Estimated by a model fitted to DFT

[surrogate r²SCAN+rVV10] Fm-3m LaS(100) on Pm-3m YPt3(110): work of separation = 2.89 J/m²